BeGa2Ge8 (I4/mmm), neutral Ge vacancy; ML-r2SCAN; M_tot(with vacancy) − M_tot(pristine): 0.00 Bohr magnetons
Hf5Al3Mg (I4/mmm); ML-r2SCAN; ρ: 9 g cm⁻³
HfZr (P6_3/mmc); ML-r2SCAN; Young's modulus of elasticity: 140 GPa
NaZrSe2 (Pmm2); ML-r2SCAN; elastic tensor component C66: 37 GPa
MnNp4Se8 (C2/m); ML-r2SCAN; average elastic wave velocity vm: 2.1 km s⁻¹
Sr2Mn2SnF8 (C2/m); ML-r2SCAN+U shifted to the HSE06 gap; Δn (long-wavelength limit): 0.04
Mo2Sb3Te (Pm); ML-r2SCAN; elastic tensor component C12: 61 GPa
Sr3AlS4F (I4/mcm), at 300 K; ML-r2SCAN; lattice thermal diffusivity: 0.7 mm²/s
Na13Nb2In6As10 (P-1); ML-r2SCAN+rVV10; magnetic moment: 0.00 Bohr magnetons per atom
ScB3N4 (Cm); ML-r2SCAN; negative ratio of transverse to axial strain: 0.28
Hf15Ti5Al6Sb6 (Cmmm); ML-r2SCAN; unscreened plasma energy (minimum over polarisation directions): 1.6 eV
Zn(NO3)2 (I-42d); ML-r2SCAN+U; IR intensity of the most intense mode: 2391 km/mol